Estimates for ideal, clean interfaces

Formula	Method	Remark	Work of separation W_sep [J/m²]
CuZn(110)/BaO-terminated BaTiO3(001) (cubic perovskite structure) interface	surrogate r2SCAN+rVV10	this method failed a lab check: a work of adhesion's change between two substrates	0.67
TaS2(0001) on top of Ti2O3(01-12)	surrogate r2SCAN+rVV10	-	1.37
CoB(110) on top of KMnF3(100)	surrogate r2SCAN+rVV10	this method failed a lab check: work of separation	1.33
TbAs(100) on top of Ni3Se2(01-12)	surrogate r2SCAN+rVV10	-	0.77
Pd(111)/Si3N4(0001) (β-silicon nitride structure) interface	surrogate r2SCAN+rVV10	this method failed its lab check	2.28
PtSi(101) on top of In(101)	surrogate r2SCAN+rVV10	-	1.85
HoRh(111) on top of HfTe5(010)	surrogate r2SCAN+rVV10	-	1.92
Im-3m Na(110) on F-43m GaN(100)	surrogate r2SCAN+rVV10	this method failed a lab check: work of separation	2.29